Neural-network predictions.

| crystal | symmetry | case | theory | remark | result |
|---|---|---|---|---|---|
| junction between Sr0.5Pb0.5Zr0.75Hf0.25O3 and PbTiO3 on PbHf0.25Ti0.75O3(001) | - | - | an ML model of a dielectric-dependent hybrid+SOC | this method failed a lab check | electron barrier from the first layer into the second -1.5 eV |
| cubic B7ClNi3O13 | - | at 300 K | ML-r2SCAN+U | - | isotopically pure lattice thermal conductivity 3.1 W/(m K) |
| Al3As3Ta | #230 | - | ML-r²SCAN | - | estimated band gap 0.0 eV |
| C18H12N4(1 1 2) slab | #2 | - | an ML model of the study of adsorption in HSE06+D4 (starting from r2SCAN's structures) | - | adsorption energy of OH by HSE06+D4 1.0 eV |
| YLuO3/SrZr0.75Sn0.25O3 on LaScO3(001) | - | - | an ML model of a dielectric-dependent hybrid+SOC | this method failed a lab check | electron barrier from the first layer into the second -1.0 eV |
| F11InTcZn2(0001) slab | #148 | from the bulk band edges | ML-HSE | - | ionization potential 9.8 eV |
| Co57Fe22Nb21 glass | - | - | ML-r²SCAN | a learned potential made the glass | formation energy 0.1 eV/atom |
| InGaS3 (2L) | - | - | ML-r2SCAN+rVV10 | this method failed a lab check | work of separation 0.26 J/m² |
| BaO7Ta2Tl2 | #139 | - | ML-r2SCAN+U and HSE06 | - | static dielectric constant 63 |
| interface between Cr(110) and GeO2(0001) (quartz structure) | - | - | ML-r2SCAN+rVV10 with HSE06 band edges | - | electron barrier 0.9 eV |
| amorphous In67Zn28Mo5 oxide | - | - | ML-r2SCAN+rVV10 | a learned potential made the glass | formation energy -1.8 eV/atom |
| V2SiO4 | Fd-3m | - | ML-r²SCAN | - | bulk modulus 210 GPa |
| GaN covered by Zr0.7Sc0.3O1.35N0.34 | - | - | ML-r2SCAN with hybrid band edges | a learned potential made the glass; this method failed a lab check | electron barrier 0.9 eV |
| Zr3Ir on top of Si(110) | - | - | ML-r²SCAN | - | interface energy -0.4 J/m² |
| Y3AlO | Pm-3m | (110) surface | ML-r2SCAN+rVV10 | - | work function 2.9 eV |
| ZnSe2(100)/PbTe(100) junction | - | - | ML-r2SCAN+rVV10 with HSE06 band edges | - | valence offset (film less substrate) -0.4 eV |